ML estimates for known or invented materials (not first-principles results)

Hf2RuSi2 (space group R-3m), neutral missing Ru atom (v_Ru), at the Ru-rich extreme by ML-r2SCAN => E_form 1.8 eV